Rh<sub>2</sub>Y<sub>3</sub>Sb<sub>3</sub> [I4/mmm] by ML-r2SCAN meta-GGA -> ω<sub>p</sub> 2.6 eV